Formula, Symmetry, Method, E_f [eV per atom]
CaLaAgSe2S, Pnma, ML-r2SCAN meta-GGA, -1.80